Approximate values from a learned model for real and hypothetical materials (not simulated directly).

[ML-r2SCAN+rVV10] MgAl2C2 (0001) on Si2CN4 (100) (remark: this method failed a lab check): work of separation = 1.54 J/m²
[ML-r2SCAN+rVV10] Ti2InN (10-10) on WS2 (0001) (remark: this method failed a lab check): work of separation = 0.48 J/m²
[ML-r2SCAN+rVV10] BaF2 (111) on Ca4Al6O13 (100) (remark: this method failed a lab check): work of separation = 0.82 J/m²
[ML-r2SCAN+rVV10] LaCuO3 (10-14) on Bi12SiO20 (100) (remark: this method failed a lab check): work of separation = 1.16 J/m²
[ML-r2SCAN+rVV10] Bi2SiO5 (100) on RbCl (100), lattice match 2 (remark: this method failed a lab check): work of separation = 0.46 J/m²
[ML-r2SCAN+rVV10] NiSi (011) on cubic CdS (110) (remark: this method failed a lab check): work of separation = 1.18 J/m²
[ML-r2SCAN+rVV10] MgI2 (0001) on MnPt (110) (remark: this method failed a lab check): work of separation = 0.51 J/m²
[ML-r2SCAN+rVV10] P63/mmc Lu(10-10) on I4/mmm TiAl3(112) (remark: this method failed a lab check): work of separation = 2.66 J/m²
[ML-r2SCAN+rVV10] Pt2Si (112) on NiSi2 (110) (remark: this method failed a lab check): work of separation = 2.92 J/m²
[ML-r2SCAN+rVV10] Fm-3m TiC(100) on I41/a SrWO4(001) (remark: this method failed a lab check): work of separation = 0.79 J/m²
[ML-r2SCAN+rVV10] Nb3B4 (001) on ErSb (100) (remark: this method failed a lab check): work of separation = 2.41 J/m²
[ML-r2SCAN+rVV10] YN (100) on BaWO4 (001) (remark: this method failed a lab check): work of separation = 0.83 J/m²
[ML-r2SCAN+rVV10] Fm-3m ScAs(100) on Ibam Ba2ZnBi2(011) (remark: this method failed a lab check): work of separation = 0.70 J/m²
[ML-r2SCAN+rVV10] Pt (110) on VNi3 (101) (remark: this method failed a lab check): work of separation = 6.01 J/m²
[ML-r2SCAN+rVV10] Fd-3m Y2Ti2O7(100) on I41/amd HfSiO4(110) (remark: this method failed a lab check): work of separation = 1.55 J/m²
[ML-r2SCAN+rVV10] R-3m Bi3Se4(0001) on I-42m NiSi3P4(102) (remark: this method failed a lab check): work of separation = 0.59 J/m²